Properties predicted by machine learning for real and hypothetical materials (not calculations).

With ML-r2SCAN and r2SCAN+rVV10, we obtain for MgBe2Ga3Ag3Se9 [C2/m] a high-frequency dielectric constant ε∞ of 6.86.